Output of a DFT surrogate for known or invented materials (not simulated directly)

compound; functional; interfacial energy [J m-2]
strontium/F-terminated diamond(110) metal-semiconductor junction; ML-r²SCAN; -6.0
platinum digermanide/silicon(001) metal-semiconductor junction, with segregated Ga; ML-r²SCAN; 0.5
Er₅Ga₃/zinc sulfide (001) metal-semiconductor junction; ML-r²SCAN; -2.0
TaB2 on CdTe(001); ML-r²SCAN; 1.3